A fitted model's guesses for materials that may not exist

ML-BEEF-vdW, on RPBE's structures run on monoclinic In2Ti3Te7S(11-1) [Cm, monoclinic] finished: BEEF-vdW adsorption energy of CO = -0.58 eV
ML-r2SCAN+rVV10 run on LiNbO2(0001) on top of ZnPtF6(01-12) (remark: this method failed a lab check) finished: work of interfacial separation = 1.45 J/m^2